- crystalline Sc3Hf on amorphous SiO2: ML-r²SCAN (remark: a learned potential made the glass) unrelaxed work of separation 4.03 J/m²
- film of PdZn on SiO2: ML-r²SCAN (remark: a learned potential made the glass) unrelaxed work of separation 0.26 J/m²